Estimates, from a fitted model

# ML-estimated melting point T_m [K]; ML-estimated Young's modulus [GPa]
YN5, 947, 74
AgIn₂O₃I, 1307, 57
RhSi₂, 1582, 135
SbN, 1033, 102
I₂O₇, 465, 58
Cu₁₀Sn₇, 844, 104
Al2FeS4, 1482, 78
Zn3Cd8Te2Se9, 1418, 50.0
BaGa, 1023, 38.2
KEu₂Br₅, 931, 26.4
Zr₀.₉₈Hf₀.₀₂Br₃.₂₃, 824, 23.0
BiCuS4Zr, 1226, 60
KRb4CaMn2F15, 940, 36.8
Te₃PbF₄, 725, 32.9
LaPdAuCl₈, 596, 20.4
SnTe₂, 842, 36.7
Y₂GeAg₂, 1522, 115
CuN, 909, 74
Ca₂WO₅, 1910, 141
Pb₆P₇, 842, 57
MnCd3, 929, 79
La0.998Sm0.002, 1200, 35.6
Ba₀.₄Sr₃.₆SbAsO, 1691, 70
Re₃P₇, 1933, 344
RbSi₂, 1028, 37.1
Dy₅Sb₃, 2290, 97
CsEuDyCl6, 993, 25.4
Cs9Hf2Mn2Sb7, 1011, 19.5
Cs3NdF6, 1178, 28.6
Re₇P₃, 2305, 376
SbF₅, 374, 34.3
NaZrNO, 2046, 207